Estimates for ideal, clean interfaces

crystal & theory & remark & work of separation [J/m²] \\
\hline
YCu$_{5}$(11$\bar{2}$1) grown on RuO$_{2}$(100) & ML-r2SCAN+rVV10 & - & 2.8 \\
HfGe$_{2}$(010) grown on NaH(100) & ML-r2SCAN+rVV10 & this method failed a lab check: work of separation & 0.86 \\
MnPS$_{3}$(001) grown on 6H SiC(0001)B & ML-r2SCAN+rVV10 & - & 0.84 \\
CaHBr(001) grown on Xe(111) & ML-r2SCAN+rVV10 & - & 0.16 \\
Os(0001)/LaAlO$_{3}$(10$\bar{1}$4) & ML-r2SCAN+rVV10 & this method failed a lab check: a work of adhesion's change between two substrates & 1.54 \\
Re(0001)/IrO$_{2}$(101) & ML-r2SCAN+rVV10 & this method has passed no lab check, and failed one on pairs that react & 3.98 \\
Ga$_{2}$Te$_{5}$(121) grown on InAs(100) & ML-r2SCAN+rVV10 & - & 0.7 \\
NbPd$_{3}$(001) grown on FeB(110) & ML-r2SCAN+rVV10 & - & 4.06 \\
Cu$_{3}$TaSe$_{4}$(110) grown on ZnO(11$\bar{2}$0) & ML-r2SCAN+rVV10 & - & 0.78 \\
Ir(111)/Si$_{2}$N$_{2}$O(010) & ML-r2SCAN+rVV10 & this method failed its lab check & 2.32 \\
Zr$_{2}$Si(211) grown on Os(10$\bar{1}$0) & ML-r2SCAN+rVV10 & - & 5.3 \\
Nb$_{3}$Si$_{2}$(100) grown on YIr$_{2}$(100) & ML-r2SCAN+rVV10 & - & 4.33 \\
Ti$_{2}$O$_{3}$(01$\bar{1}$2) grown on trigonal SiO$_{2}$(10$\bar{1}$0) & ML-r2SCAN+rVV10 & this method failed a lab check: work of separation & 3.74 \\
VB(010) grown on CuBSe$_{2}$(110) & ML-r2SCAN+rVV10 & this method failed a lab check: work of separation & 2.72 \\
Be(0001)/VSi-terminated V$_{3}$Si(001) & ML-r2SCAN+rVV10 & this method has passed no lab check, and failed one on pairs that react & 3.46 \\
rhombohedral MoS$_{2}$(0001) grown on CsCl(110) & ML-r2SCAN+rVV10 & - & 0.25 \\